compound  symmetry  case  method  remark  result
LaPt2Ga2  P4/mmm  Pt and Ga on each other's sites, charge: 0  ML-r²SCAN  -  energy to exchange two nearby atoms 1.0 eV
Fe/BeTe (001) Schottky contact  -  -  ML-r²SCAN with HSE06 band edges  this method failed a lab check  electron barrier 2.1 eV
Au2 C1 Cr3 Cu6 Mo2  Pccm  -  ML-r²SCAN+rVV10  -  formation energy 0.0 eV per atom
Au2 Ca6 Ge6 Pt5 Ta1(010) surface  Pc  -  ML-RPBE  -  adsorption energy of CO by RPBE -1.0 eV
Al1 Mn5 Ti3  P63/mcm  -  ML-GGA-PBEsol  -  shear modulus 80 GPa
In0.25Ga0.75As/Al0.75Ga0.25As0.3125Sb0.6875 heterojunction on a (001) InP substrate  -  -  ML-HSE06 + spin-orbit coupling  this method failed a lab check  hole barrier from the first layer into the second -0.2 eV
MgTe/Cd0.6875Mg0.3125Te heterojunction on a (001) Hg0.5Cd0.5Te substrate  -  -  ML-HSE06 + spin-orbit coupling  this method failed a lab check  electron barrier from the first layer into the second -0.8 eV
Bi1 Cr1 Fe2 O6  R3  -  ML-HSE  -  estimated band gap 2.7 eV
As2 Cu4 O9  P-1  -  ML-r²SCAN  -  hole mass 11 m_e
a-As0.48Se0.33Al0.19  -  -  ML-r²SCAN with HSE06's shift  a learned potential made the glass; this method failed a lab check  estimated Tauc gap 1.5 eV
O in Ag at 450 K  -  -  ML-r²SCAN  -  free energy of segregation to grain boundaries -0.4 eV
P63/mmc Dy(10-10) on Fm-3m HgF2(100)  -  -  ML-r²SCAN+rVV10 with HSE06 band edges  this method failed a lab check; 4f levels left out  electron barrier -0.1 eV